Surrogate-model predictions for possibly hypothetical materials:

When a Tm atom occupying a Cd lattice site (Tm_Cd) in Cu2CdGeTeSe3 in Cm is calculated with ML-r²SCAN+rVV10 with HSE06 band edges (remark: further charges may be stable; 4f levels left out), the E(+/0) - E_VBM is 0.8 eV. When La on Ba's site in BaIn2O4 in P21/m is calculated with ML-DD-RSH-CAM (remark: further charges may be stable), the E(+/0) - E_VBM is 5.0 eV. We ran ML-r²SCAN with HSE06 band edges on a Br atom occupying an O lattice site (Br_O) in monoclinic SrNb2O6 (remark: further charges may be stable) and found that its E(+/0) - E_VBM is 4.1 eV. We ran ML-HSE06 on a Mg atom occupying a Na lattice site (Mg_Na) in Na2O in Pn-3m (remark: further charges may be stable) and found that its E(+/0) - E_VBM is 3.0 eV. When S on N's site in Sr3Ca9N8 in Cmc21 is calculated with ML-HSE06 (remark: further charges may be stable), the E(+/0) - E_VBM is 2.0 eV. When a Li interstitial (Li_i) in Li4IrO4 in I4/m is calculated with ML-HSE06 (remark: further charges may be stable), the E(+/0) - E_VBM is 2.2 eV. When S on N's site in BN in F-43m is calculated with ML-HSE06 (remark: further charges may be stable), the E(+/0) - E_VBM is 5.5 eV. We ran ML-r²SCAN with HSE06 band edges on Ge vacancy in Ba4Ti2Ge6IrO23 in P-1 (remark: further charges may be stable) and found that its E(+/0) - E_VBM is 1.0 eV. We ran ML-DD-RSH-CAM on a Ba atom occupying a Cu lattice site (Ba_Cu) in P-Cu2MoS4 (remark: further charges may be stable) and found that its E(+/0) - E_VBM is 1.4 eV. When a H interstitial defect (H_i) in K5Na3Mo4O16 in P1 is calculated with ML-HSE06 (remark: further charges may be stable), the E(+/0) - E_VBM is 4.2 eV. When a Li interstitial (Li_i) in LiAlB14 in Imma is calculated with ML-HSE06 (remark: further charges may be stable), the E(+/0) - E_VBM is 2.1 eV. We ran ML-HSE06 on an O atom occupying a N lattice site (O_N) in C8H8Cu2N8 in P2_1/c (remark: further charges may be stable) and found that its E(+/0) - E_VBM is 2.5 eV.